# Values estimated by a neural network for possibly hypothetical materials (not first-principles results)

According to ML-r²SCAN+rVV10 with HSE06 band edges, Al(111) on a Mg2SiO4(100) substrate has an electron barrier of 2.5 eV. At the ML-RPBE level, the (0001) surface of RbU(BO3)2 [R-3] shows an adsorption energy of H by RPBE of 0.7 eV. At the ML model of the study of adsorption in HSE06+D4 (starting from r²SCAN's structures) level, the (110) surface of Ti2Be [I4/mcm] shows an adsorption energy of H by HSE06+D4 of -1.2 eV. At the ML-HSE06 + SOC level, the In0.3125Al0.6875As0.1875P0.8125/Si heterojunction on a (110) Ge substrate (remark: this method failed a lab check) shows an electron barrier from the first layer into the second of -0.4 eV. According to ML-r²SCAN+rVV10, Cmc21 Zn2PN3(100) on Pnma Cr3C2(001) (remark: this method failed a lab check) has a work of separation of 3.0 J/m². According to ML-r²SCAN, CoNb3Ga8 intermetallic [Cm] has a plasma frequency of 2.0 eV. At the ML-HSE level, S_F in calcium fluoride (CaF2) [Fm-3m] (remark: further charges may be stable) shows a transition level above valence band (0/-1) of 4.8 eV. At the ML-HSE level, zinc platinum oxide (Zn2PtO4) [Cmmm] shows an electronic permittivity of 4.9. At the ML-r²SCAN level, KHP2O6 [P2_1/c] shows a shear modulus of 14 GPa. At the ML-r²SCAN+rVV10 level, amorphous Hf0.21Te0.09Se0.54S0.16 (remark: a learned potential made the glass) shows a formation energy of -0.9 eV/atom. At the ML-r²SCAN+rVV10 level, hexagonal MnAs(10-11) on top of hexagonal Ta3AlC2(0001) (remark: this method failed a lab check) shows a work of separation of 3.3 J/m². At the ML-r²SCAN+rVV10 with HSE06 band edges level, V_Rb in Rb6Ba2Sc4Ni3Se17 [P2_1/c] (defect formation energy minimized over growth conditions) (remark: further charges may be stable) shows a formation energy with Fermi level in mid gap of 0.5 eV. At the ML-r²SCAN+rVV10 level, amorphous Si0.65La0.2Ti0.11Zr0.04O1.9 (remark: a learned potential made the glass) shows a density of 3.5 g/cm³. At the ML-r²SCAN level, a dilute Mn impurity in V [Im-3m] shows a heat of solution from its element of -0.3 eV. According to ML-r²SCAN, Ba5Ca2Mg3C10O30 [R-3] has an estimated band gap of 5.7 eV. At the ML-r²SCAN+U+rVV10 level, CrSiF6 [P-1] shows a bulk modulus of 36 GPa. At the ML-r²SCAN level, LaCoGeH [P4/nmm] shows a shear modulus of 50 GPa. According to ML-HSE06 + SOC, the GaAs1−xSbx (x = 0.5)/GaSb heterojunction on a (001) InAs substrate (remark: this method failed a lab check) has an electron barrier from the first layer into the second of 0.4 eV. According to ML-r²SCAN+rVV10, Mo32H26Mn2N4O10 [P-1] has a bulk modulus of 177 GPa. According to ML-r²SCAN, GaCuTe3Au [Pna2_1] has a resistivity at 300 K of 74 μΩ cm. According to ML-HSE, the (001) facet of scandium niobium oxide (ScNb3O9) [C2/c] (from the bulk band edges) has an ionization potential of 8.6 eV. According to ML-r²SCAN, molybdenum zinc nitride (MoZn3N4) [Cm] has a mean electron effective mass of 1.1 electron masses. At the ML-r²SCAN level, LaGa2 intermetallic [Imma] (remark: without LO-TO splitting) shows a highest zone-center phonon frequency of 193 cm⁻¹. According to ML-r²SCAN, La4Ir intermetallic [I4_1/amd] has a plasma frequency of 2.2 eV.